We used a machine-learned model to estimate what the named method would give for every value below; these are not calculations or measurements. Some random noise has been added.

According to ML-estimated DFT (r2SCAN), the dopant segregation energy (best interface site relative to the semiconductor interior, negative if the interface is preferred) for Mg occupying one Si site at the Mo3Ge/Si (001) interface (remark: an idealized interface) equals about -3.5 eV.
For a system consisting of O at an interstitial site at the interface between CaGe2 (CaSi2 type) and Si (111) (remark: an idealized interface), the ML-estimated DFT (r2SCAN) interfacial segregation energy (energy at the preferred interface site, taking the semiconductor interior as zero) is -2.3 eV.
For an interstitial Ru atom at the interface of WGe2 (MoSi2 type) on Si (110) (remark: an idealized interface), the segregation energy per dopant atom expected from ML-estimated DFT (r2SCAN) is about -1.6 eV.
This section concerns the Al-on-Si substitution placed at the HfRh3 (relaxed from COD 1537856)-on-Si (111) interface (remark: an idealized interface), whose segregation energy (negative when the best interface site is more stable than a site inside the semiconductor) in ML-estimated DFT (r2SCAN) is about -1.15 eV.
The ML-estimated DFT (r2SCAN) best-site segregation energy for one Au atom in an interstitial position at the interface that SiGe (001) forms with a-Al0.9Mg0.1O1.45 (remark: an idealized interface; a learned potential made the glass) is about -2.18 eV.
